{"formula": "ErSeF", "sg": "#129", "case": "neutral erbium vacancy defect, Er-rich", "xc": "ML-r²SCAN", "unrelaxed E_form [eV]": 10.3}
{"formula": "Cu2FeRh3O7", "sg": "#2", "xc": "ML-r²SCAN+U and HSE06", "frequency ω of the strongest infrared-active mode [cm-1]": 522}
{"formula": "SrIrCuGe2", "sg": "I-4m2", "xc": "ML-r²SCAN", "localized surface plasmon resonance quality factor −ε1/ε2 at 633 nm": 0.35}
{"formula": "BaNi(PO4)2", "sg": "#12", "xc": "ML-r²SCAN+U", "separation of the two highest valence bands in the VBM spin channel [eV]": 0.065}
{"formula": "MgMoO4 (magnesium molybdate)", "sg": "#13", "case": "ruthenium-for-molybdenum substitution", "xc": "ML-HSE06", "remark": "further charges may be stable", "acceptor level (0/1-) below Ec [eV]": 1.94}
{"formula": "CuRh4Hf2", "sg": "#166", "case": "(10-11) facet", "xc": "ML-r²SCAN", "isotropic part of the surface stress tensor (positive for tension) [N/m]": 2.07}
{"formula": "P6/mmm AlB2(10-11) on P63/m Si3N4(10-10)", "xc": "ML-r²SCAN+rVV10", "shortest film–substrate distance [Å]": 1.58}
{"formula": "V2N", "sg": "P-43m", "case": "neutral N vacancy, N-rich", "xc": "ML-r²SCAN", "unrelaxed E_form [eV]": 3.60}